Surrogate-model predictions for materials that may not exist (not simulated directly).

| formula | space group | system | method | remark | result |
|---|---|---|---|---|---|
| Ge$_{37}$Te$_{37}$Se$_{26}$ glass | - | - | ML-r2SCAN+rVV10 | a learned potential made the glass | formation energy -0.04 eV/atom |
| strontium scandium titanium oxide SrSc$_{2}$TiO$_{6}$ | R3 | antisite titanium on the scandium sublattice | ML-HSE06 | further charges may be stable | transition level above valence band (+1/0) 4.06 eV |
| amorphous Zn35Ga27S20In18 oxide | - | - | ML-r2SCAN+rVV10 | a learned potential made the glass | formation energy -1.90 eV/atom |
| strontium molybdenum oxide SrMo$_{2}$O$_{6}$ | P4/mmm | (1 0 1) slab | ML-r2SCAN | - | work function 3.90 eV |
| NbS on Ge(001) | - | - | ML-r2SCAN | - | interface energy 0.46 J/m² |
| Tm/SiGe(110) interface | - | - | ML-r2SCAN | - | interface energy -2.50 J/m² |
| yttrium gold aluminum silicide YAu$_{2}$Al$_{4}$Si | P2$_{1}$/c | - | ML-r2SCAN | - | bulk modulus 109 GPa |
| Zn$_{16}$ZrGe$_{8}$Si$_{7}$As$_{32}$ | P1 | - | ML-r2SCANh | - | formation energy -0.29 eV per atom |
| (Nb$_{2}$O$_{5}$)$_{0.739}$(SiO$_{2}$)$_{0.261}$ glass | - | - | ML-r2SCAN with HSE06's shift | a learned potential made the glass; this method failed a lab check | predicted Tauc gap 4.23 eV |
| Mn$_{6}$SiB | Pmc2$_{1}$ | - | ML-r2SCAN | - | shear modulus 86 GPa |
| tetragonal WO$_{3}$(001)/cubic BaSnO$_{3}$(100) heterojunction | - | - | ML-r2SCAN+rVV10 with HSE06 band edges | - | valence offset (film less substrate) -1.30 eV |
| Sn$_{2}$AsF$_{6}$ | C2/m | - | ML-r2SCAN+U+rVV10 | - | electron effective mass 1.01 electron masses |
| Y$_{10}$Mg$_{4}$ZnIr$_{2}$Ru | P1 | - | ML-r2SCAN | - | predicted band gap 0.00 eV |
| a-Ti$_{0.6}$Hf$_{0.4}$O$_{1.71}$N$_{0.19}$/InGaAs$_{2}$ | - | - | ML-r2SCAN with hybrid band edges | a learned potential made the glass; this method failed a lab check | electron barrier 1.59 eV |
| LaIrP2 | R-3m | (01-12) surface | ML-r2SCAN | - | work function 3.73 eV |
| a-SiO$_{2}$/a-HfO$_{2}$ interface with Sc–Ti oxide interlayer (cation ratio 50:50) | - | - | ML-r2SCAN | a learned potential made the glass; this method failed a lab check; the HfO2 is largely crystalline | threshold shift -0.070 V |
| Ca$_{5}$TiCuGeO$_{10}$ | P2 | - | ML-r2SCAN and HSE06 | - | static dielectric constant 19.0 |
| Ca$_{2}$PuMn$_{4}$Al$_{3}$F$_{12}$ | P$\bar{1}$ | - | ML-r2SCAN and HSE06 | - | electronic permittivity 3.79 |
| cesium magnesium rhodium fluoride CsMgRhF$_{6}$ | Imma | - | ML-r2SCAN | - | hole mass 6.4 m_e |
| Li-Mg-Pb-Bi compound Li$_{3}$Mg$_{5}$PbBi$_{3}$ | R3m | - | ML-HSE06 | - | predicted band gap 0.47 eV |
| barium tantalum copper arsenide BaTaCu$_{2}$As$_{3}$ | Immm | - | ML-r2SCAN | - | shear modulus 27.8 GPa |
| a-SiO$_{2}$/a-HfO$_{2}$ interface with Ba–In oxide interlayer (cation ratio 75:25) | - | - | ML-r2SCAN | a learned potential made the glass; this method failed a lab check; the HfO2 is largely crystalline | threshold shift -1.149 V |
| strontium mercury fluoride Sr$_{2}$HgF$_{6}$ | Immm | temperature: 300 | ML-r2SCAN | - | mean lattice thermal conductivity with one isotope of each element at 300 K by the Boltzmann equation in r2SCAN 3.4 W/(m K) |
| erbium magnesium selenide Er$_{2}$MgSe$_{4}$ | Fd$\bar{3}$m | - | ML-r2SCAN+rVV10 | - | electron effective mass 0.38 electron masses |